Estimated by a model fitted to DFT

Calculations on In on Mo's site next to Re on Mo's site in 2H-MoS2 in P63/mmc with estimated HSE06 yield a binding energy of the complex (isolated defects minus complex) for In_Mo^{-2} + Re_Mo^{+1} ⇌ (In_Mo–Re_Mo)^{-1} of 0.86 eV.
With ML-predicted HSE06, we obtain for the Fe_Hf–Hf_i pair in monoclinic hafnium oxide in P2_1/c, no. 14 a binding energy of the complex (isolated defects minus complex) for Fe_Hf^{-2} + Hf_i^{0} ⇌ (Fe_Hf–Hf_i)^{-2} of 1.5 eV.
Calculations on the Ag_Al–C_Al pair in α-alumina with surrogate HSE06 yield a binding energy of the complex (isolated defects minus complex) for Ag_Al^{-2} + C_Al^{-1} ⇌ (Ag_Al–C_Al)^{-3} of 0.08 eV.
With estimated HSE06, we obtain for B on Zn's site next to P on Zn's site in ZnTe in F-43m a binding energy of the complex (isolated defects minus complex) for B_Zn^{+1} + P_Zn^{-1} ⇌ (B_Zn–P_Zn)^{0} of 0.65 eV.
Calculations on the La_Ge–K_i pair in hexagonal germanium dioxide with ML-HSE06 yield a binding energy of the complex (isolated defects minus complex) for neutral defects of 4.76 eV.
Calculations on the Ge_C–Sn_C pair in 4H-silicon carbide with ML-estimated HSE06 yield a binding energy of the complex (isolated defects minus complex) for Ge_C^{0} + Sn_C^{+1} ⇌ (Ge_C–Sn_C)^{+1} of -0.02 eV.
Calculations on a fluorine-for-oxygen substitution neighboring vanadium at an interstitial site in low quartz (silica) with ML-estimated HSE06 yield a binding energy of the complex (isolated defects minus complex) for F_O^{-1} + vanadium_i^{0} ⇌ (F_O–vanadium_i)^{-1} of 0.98 eV.
Calculations on the Mn_Ga–Sc_Ga pair in ZB gallium arsenide with ML-HSE06 yield a binding energy of the complex (isolated defects minus complex) for EF at the CBM of 0.05 eV.
With ML-HSE06, we obtain for a barium-for-zirconium substitution neighboring vanadium at an interstitial site in monoclinic zirconia a binding energy of the complex (isolated defects minus complex) for Ba_Zr^{-2} + vanadium_i^{0} ⇌ (Ba_Zr–vanadium_i)^{-2} of 0.41 eV.
Calculations on the Cu_i–Ga_i pair in α-gallium nitride with ML-predicted HSE06 yield a binding energy of the complex (isolated defects minus complex) for Cu_i^{+1} + Ga_i^{+1} ⇌ (Cu_i–Ga_i)^{+2} of 0.75 eV.
Calculations on the Ni_Zr–v_O pair in zircon-type ZrSiO4 with ML-estimated HSE06 yield a binding energy of the complex (isolated defects minus complex) for Ni_Zr^{-2} + v_O^{0} ⇌ (Ni_Zr–v_O)^{-2} of 0.72 eV.
Calculations on boron on a lattice site neighboring vanadium at an interstitial site in diamond cubic silicon with surrogate HSE06 yield a binding energy of the complex (isolated defects minus complex) for B_Si^{-1} + vanadium_i^{+1} ⇌ (B_Si–vanadium_i)^{0} of 0.56 eV.
With ML-predicted HSE06, we obtain for Na on In's site next to Zr on In's site in zinc-blende InP in F-43m a binding energy of the complex (isolated defects minus complex) for Na_In^{-2} + Zr_In^{+1} ⇌ (Na_In–Zr_In)^{-1} of 0.64 eV.
Calculations on the S_O–Zr_Zn pair in wurtzite zinc oxide with ML-predicted HSE06 yield a binding energy of the complex (isolated defects minus complex) for neutral defects of -0.23 eV.
With ML-predicted HSE06, we obtain for the Mg_C–N_i pair in carbon (C) in Fd-3m, no. 227 a binding energy of the complex (isolated defects minus complex) for EF at the VBM of 3.76 eV.
Calculations on interstitial K next to interstitial Li in bixbyite In2O3 in Ia-3 with surrogate HSE06 yield a binding energy of the complex (isolated defects minus complex) for neutral defects of -0.19 eV.
Calculations on Be on Al's site next to Sn on Al's site in wurtzite AlN in P63mc with estimated HSE06 yield a binding energy of the complex (isolated defects minus complex) for Be_Al^{0} + Sn_Al^{+1} ⇌ (Be_Al–Sn_Al)^{+1} of 0.14 eV.
Calculations on Be on Mg's site next to Ni on Mg's site in MgO in Fm-3m with ML-HSE06 yield a binding energy of the complex (isolated defects minus complex) for Be_Mg^{0} + Ni_Mg^{0} ⇌ (Be_Mg–Ni_Mg)^{0} of 0.31 eV.
Calculations on the Re_W–N_i pair in 2H-tungsten diselenide with ML-HSE06 yield a binding energy of the complex (isolated defects minus complex) for neutral defects of 1 eV.
With ML-HSE06, we obtain for the Ca_Ga–Mo_Ga pair in β-gallium oxide a binding energy of the complex (isolated defects minus complex) for Ca_Ga^{-1} + Mo_Ga^{+2} ⇌ (Ca_Ga–Mo_Ga)^{+1} of 0.91 eV.
With ML-estimated HSE06, we obtain for the Ta_Zr–W_Hf pair in HZO (HfZrO4) in Pc, no. 7 (atomically ordered alloy) a binding energy of the complex (isolated defects minus complex) for Ta_Zr^{+1} + W_Hf^{+2} ⇌ (Ta_Zr–W_Hf)^{+3} of 0 eV.
Calculations on the C_Ga–In_Ga pair in 3C-gallium phosphide with surrogate HSE06 yield a binding energy of the complex (isolated defects minus complex) for C_Ga^{0} + In_Ga^{0} ⇌ (C_Ga–In_Ga)^{0} of 0.23 eV.
With ML-predicted HSE06, we obtain for the P_F–Sc_Ca pair in calcium fluoride (CaF2) in Fm-3m, no. 225 a binding energy of the complex (isolated defects minus complex) for neutral defects of 4.61 eV.
With ML-predicted HSE06, we obtain for the P_Si–Cu_i pair in zinc-blende SiGe in F-43m, no. 216 (atomically ordered alloy) a binding energy of the complex (isolated defects minus complex) for P_Si^{+1} + Cu_i^{+1} ⇌ (P_Si–Cu_i)^{+2} of -0.28 eV.